Surrogate-model predictions

Ce(111) deposited on C(001) (diamond type) by ML-estimated r2SCAN+rVV10 (remark: this method failed its lab check) → reversible work per unit area to separate the interface into two free surfaces 3.73 J/m²
cubic CeO2(111)/hexagonal SrAgP(0001) by ML-estimated r2SCAN+rVV10 → work per unit area to separate the interface into two free surfaces 0.98 J/m²
cubic LaH2(111)/cubic BeS(110) by ML-estimated r2SCAN+rVV10 (remark: this method failed a lab check: work of separation) → work per unit area to separate the interface into two free surfaces 1.05 J/m²
trigonal Ta2N(0001)/cubic SrMg(111) by ML-estimated r2SCAN+rVV10 → work per unit area to separate the interface into two free surfaces 2.7 J/m²
cubic Nb(110)/orthorhombic NiSi(001) by ML-estimated r2SCAN+rVV10 → work per unit area to separate the interface into two free surfaces 4.13 J/m²
trigonal Ta2C(01-11)/cubic NaBr(100) by ML-estimated r2SCAN+rVV10 (remark: this method failed a lab check: work of separation) → work per unit area to separate the interface into two free surfaces 0.47 J/m²
cubic SrMg(111)/trigonal BaMg2As2(0001) by ML-estimated r2SCAN+rVV10 (remark: this method failed a lab check: work of separation) → work per unit area to separate the interface into two free surfaces 1.04 J/m²
cubic Cu3Au(100)/orthorhombic ZrSi2(001) by ML-estimated r2SCAN+rVV10 → work per unit area to separate the interface into two free surfaces 3.13 J/m²